# Approximate values from a learned model for materials that may not exist (not first-principles results)

Q: What does ML-r2SCAN give for triclinic Sm$_{2}$Rh$_{3}$Al (001) in P1, #1?
A: The work function φ is 3.32 eV.

Q: What does ML-r2SCAN+rVV10 give for the (010) surface of BaLa2GeO2 in Cmcm?
A: The work function φ is 1.75 eV.

Task: estimate the ML-r2SCAN result for tetragonal Hf$_{4}$Bi$_{5}$ (110) in I4/mmm, #139.
Answer: work function φ 4.14 eV

Task: estimate the ML-r2SCAN result for orthorhombic Sr$_{3}$YS$_{4}$ (131) in Cmmm, #65.
Answer: work function φ 1.78 eV

Q: What does ML-r2SCAN give for tetragonal Ta$_{2}$Nb$_{2}$B$_{6}$W$_{2}$CN (116) in I$\bar{4}$m2, #119?
A: The work function φ is 4.24 eV.

Q: What does ML-r2SCAN give for cubic TaNbZnRe (100) in F$\bar{4}$3m, #216?
A: The work function φ is 4.04 eV.

Task: estimate the ML-r2SCAN result for the (010) surface of VMnGa5 in Cmmm.
Answer: work function φ 4.42 eV

Task: estimate the ML-r2SCAN result for the (01-12) surface of La2Ga17 in R-3m.
Answer: work function φ 4.01 eV

Task: estimate the ML-r2SCAN result for cubic Co$_{3}$AgC (111) in Pm$\bar{3}$m, #221.
Answer: work function φ 4.97 eV

Q: What does ML-r2SCAN give for tetragonal MgV$_{10}$Cr$_{2}$AsPt (103) in I4/mmm, #139?
A: The work function φ is 3.87 eV.

Q: What does ML-r2SCAN give for hexagonal PuZnRh$_{2}$ (0001) in P6$_{3}$/mmc, #194?
A: The work function φ is 3.34 eV.

Q: What does ML-r2SCAN+rVV10 give for tetragonal LaInTe (001) in P4/nmm, #129?
A: The work function φ is 3.95 eV.